A fitted model's guesses for materials that may not exist (not simulated directly)

[ML-r2SCAN with HSE06 band edges] KBaF3 [Pnma], H_i center, growth conditions giving the lowest defect formation energy (remark: further charges may be stable): formation energy (E_F = E_g/2) = 1.0 eV